Crystal; Functional; Remark; per-atom formation energy [eV per atom]
melt-quenched amorphous C-Co (33 at.% Co, balance C, mass density 2.207 g cm⁻³); ML-r²SCAN+rVV10; a learned potential made the glass; 0.52
melt-quenched amorphous tantalum titanium hafnium germanium oxide (Ta0.67Ti0.14Hf0.12Ge0.07O2.335); ML-r²SCAN+rVV10; a learned potential made the glass; -3.05